# Estimates from a network trained on simulations for real and hypothetical materials

P6Pd4Sc5 (Immm) | ML-r²SCAN | interband ε2 averaged over 800–2500 nm 19.7
BaFe2N4Ni2 (C2/c) | ML-r²SCAN | interband ε2 averaged over 800–2500 nm 22.9